Estimates only: a machine-learned model predicted what each named method would give, and no value below is a calculation or measurement. Some random noise has been added.

For substitutional Ga on the Mg site and the Se_O substitutional defect on neighbouring sites in MgO (Fm-3m), the pair binding energy (neutral charge states, negative if unbound) at the ML-HSE06 level of theory is 0.42 eV.
The table lists the ML-HSE06 defect binding energy (pair and separate parts all uncharged, positive means bound) for a complex of a single N interstitial and the Ni_i defect at nearest-neighbour separation in Ga2O3 as 4.3 eV.
The ML-HSE06 result for the binding energy (neutral pair relative to its separate neutral parts, positive if bound) of Y2O3 (Ia-3) containing the Hf interstitial and Mn at an interstitial site as nearest neighbours is 1.1 eV.
Evaluating the binding energy (energy released when two neutral defects form a neutral pair) for the Nb-on-In substitution paired with the Sc-on-In substitution at nearest-neighbour distance in bixbyite In2O3 with ML-HSE06 gives about 0.80 eV.
What does ML-HSE06 give for the neutral-state binding energy of a defect pair in GaAs (F-43m) with one Hf atom in an interstitial position next to Si on the As sublattice? about 2.0 eV.
The ML-HSE06 number for the pair binding energy (neutral charge states, negative if unbound) of a single Ru interstitial next to interstitial W in rutile GeO2 is -0.12 eV.
System: Sb occupying one As site with the Sb-on-Al substitution as its nearest neighbour in zinc-blende AlAs; functional: ML-HSE06; pairing energy (isolated neutral defects minus neutral pair, positive if bound): 0.83 eV.
Q: What is the ML-HSE06 defect binding energy (pair and separate parts all uncharged, positive means bound) for SiO2 (P3221) containing the Zn_Si substitutional defect and Se on the O sublattice as nearest neighbours? A: about 3.72 eV.
Note that the ML-HSE06 defect-pair binding energy for ZnS (F-43m) containing the Sn-on-Zn substitution and a single F interstitial as nearest neighbours (remark: all defects neutral) is about 3.8 eV.
With exchange and correlation described by ML-HSE06, the defect binding energy (pair and separate parts all uncharged, positive means bound) for a single P atom replacing O directly beside the Zr_i defect in Y2O3 (Ia-3) is 5.4 eV.
Applied to an extra Zn atom between lattice sites as a nearest neighbour of an interstitial Ag atom in wurtzite GaN, ML-HSE06 gives the complex binding energy (sum of the two neutral formation energies minus that of the neutral pair) as 1.60 eV.
What does ML-HSE06 give for the pair binding energy (neutral charge states, negative if unbound) of substitutional Zn on the Si site in the first coordination shell of the Ta-on-Si substitution in HfSiO4 (I41/amd)? 5.7 eV.
Estimated binding energy (drop in energy from two distant neutral defects to one neutral pair) for the 1NN complex of Ga occupying one Zn site with the Cl_Se substitutional defect in ZnSe (F-43m) (ML-HSE06): about 0.25 eV.
The ML-HSE06 number for the neutral-pair binding energy (positive when the pair is more stable than its separate neutral parts) of a defect pair in tetragonal SrTiO3 with one Au atom in place of a host Sr atom next to a vacancy left by a missing Ti atom is about 1.49 eV.
ML-HSE06 puts the binding energy for C with substitutional As sitting right next to interstitial Mo (remark: all defects neutral) at about 1.4 eV.
